The (1 3 2) surface plane of LiSe2U (P-1, no. 2) (from the bulk band edges) was studied in ML-r²SCAN, where its VBM depth below vacuum equals 3.76 eV.